Surrogate-model predictions

Crystal & Theory & Remark & Interfacial work of separation [J/m^2] \\
\hline
trigonal SrSb$_2$O$_6$ (11$\bar{2}$0) on a monoclinic MnPS$_3$ (001) substrate & ML-predicted r2SCAN+rVV10 & - & 0.32 \\
cubic La (111) on a tetragonal AgGaS$_2$ (101) substrate & ML-predicted r2SCAN+rVV10 & this method failed a lab check: work of separation & 2.26 \\
I4/mmm Mn2Au(001) on Fm-3m YSe(100) & ML-predicted r2SCAN+rVV10 & - & 1.58 \\
tetragonal TiAl (110) on an orthorhombic Y$_3$Ge$_4$ (001) substrate & ML-predicted r2SCAN+rVV10 & - & 2.09 \\